# A fitted model's guesses for known or invented materials (not simulated directly)

- C₁₁H₁₅N₃O₅ in Imm2: ML-r²SCAN+rVV10 mh* 7.5 m0